Machine-learning estimates, not calculations

diamond cubic Si (space group Fd-3m), interstitial Li next to interstitial Si | estimated HSE06 (remark: shallow levels aren't counted) | ε(0/-1) measured down from the conduction band edge: 0.26 eV
β-Ga2O3, nearest-neighbor pair of substitutional Ta on the Ga sublattice and Cd on the Ga site | surrogate HSE06 (remark: shallow levels aren't counted) | E_C − ε(+2/+1): 3.92 eV